melt-quenched amorphous Nb2O5-GeO2 (43.9 mol% Nb2O5, balance GeO2) was studied in ML-r²SCAN+rVV10 (remark: a learned potential made the glass), where its Young's modulus equals 57 GPa. rhombohedral BaSnF6(01-12) deposited on monoclinic Ga2O3(100) was studied in ML-r²SCAN+rVV10 with HSE06 band edges, where its barrier height for holes going from BaSnF6 to Ga2O3 equals -2.92 eV. Cl6Hg2LiRb in #148 was studied in ML-r²SCAN+rVV10, where its CBM effective mass equals 0.62 m_0. Within ML-r²SCAN+rVV10, melt-quenched amorphous Al0.75La0.19Si0.06O1.37N0.1 (remark: a learned potential made the glass) is found to have a mass per unit volume of 3.89 g/cc. Ag2SSe3SnSr in #2 was studied in ML-r²SCAN+rVV10, where its E_form equals -0.82 eV/atom. A (0001)-oriented surface of HgMgSSe in #160 (from the bulk band edges) was studied in ML-hybrid DFT (HSE06), where its ionisation energy equals 6.05 eV. Al at the Nd position in Nd<sub>2</sub>SiO<sub>4</sub>Se in Pbcm was studied in ML-r²SCAN with HSE06 band edges (remark: further charges may be stable; 4f levels left out), where its (0/-1) defect level above the top of the valence band equals 2.87 eV. Within ML-r²SCAN+rVV10, a (0001)-oriented surface of Bi2Se4Sn in #166 (from the bulk band edges) is found to have an ionisation energy of 5.53 eV.